According to ML-r2SCAN with HSE06 band edges, the V_O defect in monoclinic Rb2PO3 [C2/m] (remark: further charges may be stable) has a (-1/0) thermodynamic transition level above the valence band edge of 5.22 eV.
According to ML-r2SCAN, MgRh3B [Pm-3m] has a ρ(300 K) of 18.3 micro-ohm cm.
At the ML-r2SCAN level, the (210) surface of YIrSn [Pnma] shows a vacuum work function of 3.81 eV.
According to ML-r2SCAN+rVV10, Rb3KAg2Sb2 [Pm] has an average electron effective mass of 0.41 mₑ.